Formula & Case & Method & Solution energy relative to the elemental solute [eV] \\
\hline
bcc Cr & dilute-limit Ge incorporation & ML-r2SCAN meta-GGA & 0.0 \\